1. rhombohedral GeMo2N4 (No. 160), germanium–molybdenum anti-site defect pair, charge: 0: ML-r²SCAN swap energy ΔE_swap for two nearby atoms 4.45 eV
2. amorphous Ga34Y6O60: ML-r2SCAN with HSE06's shift (remark: a learned potential made the glass; this method failed a lab check) estimated optical band gap (Tauc) 3.70 eV
3. Ba3SrNb2O9 (P-3m1), (01-12) surface: ML-r²SCAN surface energy per unit area 0.76 J/m²
4. orthorhombic InGaAlSb3 (No. 44), substitutional Pt impurity at the In site (Pt(In)): ML-DD-RSH-CAM (remark: further charges may be stable) acceptor ionization energy (0/1-) 0.36 eV